{"compound": "Lu₂O₃(10-10)", "space_group": "P-3m1", "system": "from the bulk band edges", "method": "ML-HSE", "E_vac − E_VBM [eV]": 6.2}